Approximate values: calculated results with some random noise added.

Turning to Re in the Mo matrix (T = 600 K), the approximate DFT-r2SCAN ΔG_seg (bulk → GB) amounts to about -0.48 eV.
The entry for a nearest-neighbor Zr_{In}–V_{In} pair in cubic In2O3 records the approximate DFT-HSE06 E_b for neutral pair from neutral constituents (positive if bound) as 0.78 eV.
Turning to a nearest-neighbor Si_{Zr}–Ta_{Zr} pair in baddeleyite (O2Zr), the approximate DFT-r2SCAN E_b for Si_{Zr}^1- + Ta_{Zr}^0 ⇌ (Si_{Zr}-Ta_{Zr})^1- (positive if bound) amounts to -0.12 eV.
The approximate DFT-r2SCAN number for the segregation energy from bulk GaAs of the Mn-on-Al or Mn-on-Ga substitutional defect at the interface of Al0.5Ga0.5As on (001) GaAs (1.56 x 10^14 cm^-2) is about 0.0 eV.
The table lists the approximate HSE06 (Ansatz, unrelaxed) shift in the Schottky barrier for electrons for P for Ge in the film (site 3, with 4 Ti, 2 Ge and 1 Si as neighbours) at a contact of amorphous Ti0.50(Si,Ge)0.50 on Si0.5Ge0.5, sample 4 as -0.05 eV.
Result for a nearest-neighbor Ca_{Ga}–V_{N} pair in α-GaN, approximate DFT-HSE06 level, E_CBM - E(1+/0): about 2.43 eV.
In the case of In0.6875Al0.1875Ga0.125P/AlAs, (110) orientation, at the in-plane lattice constant of GaAs, the CBM of AlAs relative to In0.6875Al0.1875Ga0.125P from approximate HSE06+SOC is about -0.03 eV.
Q: What is the approximate DFT-HSE06 energy barrier for migration within the (0 0 1) plane for Zr migration by the interstitial mechanism in YOF (R-3m, rhombohedral, charge +2, unpaired electrons: 2) (remark: In r2SCAN the search met a form with two or more host atoms on other elements' sites, 4.4 eV under the path's top; If the spin changes on the way, to 0 unpaired electrons, the barrier in r2SCAN could be as low as 4.44 eV; If the spin changes on the way, to 0 unpaired electrons, the barrier in HSE06 could be as low as 4.43 eV)? A: 4.91 eV.
When a nearest-neighbor O_{N}–V_{B} pair in zinc-blende BN is treated with approximate PBE0, the E_b for O_{N}^1+ + V_{B}^2- ⇌ (O_{N}-V_{B})^1- (positive if bound) is about 3.87 eV.
Density functional theory with approximate DFT-r2SCAN puts the segregation energy from bulk Al0.5Ga0.5As for substitutional Te on the As site at the Al0.5Ga0.5As/GaAs(001) interface (0.78 x 10^14 cm^-2) at about -0.04 eV.
According to approximate DFT-HSE06, the energy barrier for migration within the (1 0 0) plane for Cu hopping between interstitial positions in monoclinic HfO2 (P21/c, q = +1) equals about 1.88 eV.
For a system consisting of R-3 MgTiO3(0001) on P63/mmc WSe2(0001), the approximate r2SCAN+rVV10 with HSE06 band edges CBM of MgTiO3 relative to WSe2 is about 2.6 eV.
